Machine-learning estimates, not calculations

ML-estimated hybrid DFT (HSE06) predicts that Ag on Si's site next to interstitial K in diamond cubic Si in Fd-3m has a binding energy (positive if they attract) (Fermi level at the valence band's top) of 0.26 eV.
surrogate hybrid DFT (HSE06) gives Li_Si-Fe_Si in alpha-quartz silica (remark: shallow levels aren't counted) a transition level above valence band (+1/0) of 1.28 eV.
ML-predicted DFT (r2SCAN) gives Ge-vacancy-assisted migration of Ge-site Mo in Ge (germanium) in Fd-3m, No. 227 (diamond-cubic, singly negative) a migration barrier of 1.38 eV.
surrogate hybrid DFT (HSE06) predicts that Mn_i-F_O in theta-alumina (remark: shallow levels aren't counted) has a transition level above valence band (+3/+2) of 2.17 eV.